Task: estimate the ML-r2SCAN meta-GGA result for the scandium–aluminum anti-site defect pair in Al3 Sc2 in Fdd2, No. 43 (charge: 0).
Answer: energy to exchange two nearby atoms 1.75 eV